| formula | symmetry | case | functional | remark | result |
|---|---|---|---|---|---|
| AsMg | P63mc | oxygen replacing arsenic, at the defect's most favorable μ limit | ML-r²SCAN+rVV10 with HSE06 band edges | further charges may be stable | formation energy (EF = Eg/2) 2.62 eV |
| BeSb2Sr4Te2 | Fd-3 | chromium replacing strontium | an ML model of the study of a defect (r²SCAN+rVV10, against HSE06's band edges) | further charges may be stable | ΔHf of the defect at EF = E_VBM + Eg/2 in its most favorable growth limit 1.76 eV |
| Ag2GeS3 | Cmc21 | arsenic replacing germanium | an ML model of the study of a defect (r²SCAN, against HSE06's band edges) | further charges may be stable | ΔHf of the defect at EF = E_VBM + Eg/2 in its most favorable growth limit 0.71 eV |
| Cu2GeHgS4 | Pmn21 | chromium replacing copper, at the defect's most favorable μ limit | ML-r²SCAN with HSE06 band edges | further charges may be stable | formation energy (EF = Eg/2) 1.54 eV |
| GaAl7N8 | Cm | Au on Al's site | an ML model of the study of a defect (r²SCAN, against HSE06's band edges) | further charges may be stable | ΔHf of the defect at EF = E_VBM + Eg/2 in its most favorable growth limit 6.31 eV |
| CuNiSbTe3 | P212121 | copper-site vacancy, at the defect's most favorable μ limit | ML-r²SCAN with HSE06 band edges | further charges may be stable | formation energy (EF = Eg/2) 0.15 eV |
| CrO7Ti2 | P-1 | antisite chromium on the titanium sublattice, at the defect's most favorable μ limit | ML-r²SCAN with HSE06 band edges | further charges may be stable | formation energy (EF = Eg/2) 0.21 eV |
| Cd2Se3TeZn2 | C2 | lithium replacing zinc | an ML model of the study of a defect (r²SCAN+rVV10, against HSE06's band edges) | further charges may be stable | ΔHf of the defect at EF = E_VBM + Eg/2 in its most favorable growth limit 0.25 eV |
| ZnSnO3 (zinc metastannate) | R-3 | aluminum replacing zinc, at the defect's most favorable μ limit | ML-r²SCAN with HSE06 band edges | further charges may be stable | formation energy (EF = Eg/2) -0.95 eV |
| O6ScY3 | Ia-3 | nitrogen replacing oxygen, at the defect's most favorable μ limit | ML-r²SCAN with HSE06 band edges | further charges may be stable | formation energy (EF = Eg/2) 1.88 eV |
| BaSrZn2O2Se2 | P3m1 | F on Se's site, in the growth that favours it most | ML-r²SCAN with HSE06 band edges | further charges may be stable | formation energy (EF = Eg/2) 1.21 eV |
| GeK2Se3 | P-1 | hydrogen at an interstitial site, at the defect's most favorable μ limit | ML-r²SCAN+rVV10 with HSE06 band edges | further charges may be stable | formation energy (EF = Eg/2) 1.46 eV |
| N2SrZn2 | C2/m | niobium replacing zinc, at the defect's most favorable μ limit | ML-r²SCAN with HSE06 band edges | further charges may be stable | formation energy (EF = Eg/2) 1.91 eV |
| Ca4P4Si | P21/c | silicon self-interstitial, at the defect's most favorable μ limit | ML-r²SCAN with HSE06 band edges | further charges may be stable | formation energy (EF = Eg/2) 2.34 eV |
| Ca2GeSe4 | Ama2 | calcium self-interstitial, at the defect's most favorable μ limit | ML-r²SCAN+rVV10 with HSE06 band edges | further charges may be stable | formation energy (EF = Eg/2) 1.77 eV |
| As2CaS8Zn2 | P21/c | copper replacing zinc, at the defect's most favorable μ limit | ML-r²SCAN with HSE06 band edges | further charges may be stable | formation energy (EF = Eg/2) 0.31 eV |
| B3Be2Cu3Te8 | P2221 | hydrogen at an interstitial site | an ML model of the study of a defect (r²SCAN+rVV10, against HSE06's band edges) | further charges may be stable | ΔHf of the defect at EF = E_VBM + Eg/2 in its most favorable growth limit 0.90 eV |
| AgNa2Sb | Cmcm | silver self-interstitial, at the defect's most favorable μ limit | ML-r²SCAN with HSE06 band edges | further charges may be stable | formation energy (EF = Eg/2) 1.02 eV |
| Cd3HgMg8S12 | Immm | hydrogen at an interstitial site | an ML model of the study of a defect (r²SCAN, against HSE06's band edges) | further charges may be stable | ΔHf of the defect at EF = E_VBM + Eg/2 in its most favorable growth limit 1.37 eV |
| AlCuSe4Zn2 | I-42m | manganese replacing aluminum, at the defect's most favorable μ limit | ML-r²SCAN with HSE06 band edges | further charges may be stable | formation energy (EF = Eg/2) 0.02 eV |
| KBiW2O8 (potassium bismuth tungstate) | C2/c | carbon replacing oxygen | an ML model of the study of a defect (r²SCAN, against HSE06's band edges) | further charges may be stable | ΔHf of the defect at EF = E_VBM + Eg/2 in its most favorable growth limit 3.98 eV |
| ordered BeTe0.25Se0.75 | R3m | beryllium-site vacancy, at the defect's most favorable μ limit | ML-r²SCAN with HSE06 band edges | further charges may be stable | formation energy (EF = Eg/2) 0.44 eV |
| BaC4Mg3O12 | R32 | aluminum replacing magnesium, at the defect's most favorable μ limit | ML-r²SCAN with HSE06 band edges | further charges may be stable | formation energy (EF = Eg/2) 0.90 eV |
| CdS4Sc2 | Pnma | sulfur self-interstitial, at the defect's most favorable μ limit | ML-r²SCAN with HSE06 band edges | further charges may be stable | formation energy (EF = Eg/2) 1.15 eV |
| ZrO2 (zirconia) | Pbca | aluminum replacing zirconium, at the defect's most favorable μ limit | ML-r²SCAN with HSE06 band edges | further charges may be stable | formation energy (EF = Eg/2) 1.36 eV |
| Hf3GeO8 | I-42m | interstitial Si | an ML model of the study of a defect (r²SCAN, against HSE06's band edges) | further charges may be stable | ΔHf of the defect at EF = E_VBM + Eg/2 in its most favorable growth limit 5.31 eV |
| C6H12O | Pc | As on O's site | an ML model of the study of a defect (r²SCAN+rVV10, against HSE06's band edges) | further charges may be stable | ΔHf of the defect at EF = E_VBM + Eg/2 in its most favorable growth limit 2.32 eV |
| Al2S3 (aluminum sulfide) | Cc | antisite sulfur on the aluminum sublattice, at the defect's most favorable μ limit | ML-r²SCAN with HSE06 band edges | further charges may be stable | formation energy (EF = Eg/2) 1.21 eV |
| AgMg2GaTe4 | I-42m | Ac on Ga's site | an ML model of the study of a defect (r²SCAN+rVV10, against HSE06's band edges) | further charges may be stable | ΔHf of the defect at EF = E_VBM + Eg/2 in its most favorable growth limit 1.79 eV |
| HgMg2S4Zn | I-4 | indium replacing zinc | an ML model of the study of a defect (r²SCAN+rVV10, against HSE06's band edges) | further charges may be stable | ΔHf of the defect at EF = E_VBM + Eg/2 in its most favorable growth limit -0.16 eV |
| As2O25Sb4Si5 | P-1 | silicon self-interstitial, at the defect's most favorable μ limit | ML-r²SCAN with HSE06 band edges | further charges may be stable | formation energy (EF = Eg/2) 4.91 eV |
| LaO2Si3 | P-3m1 | silicon-site vacancy, at the defect's most favorable μ limit | ML-r²SCAN with HSE06 band edges | further charges may be stable | formation energy (EF = Eg/2) 2.15 eV |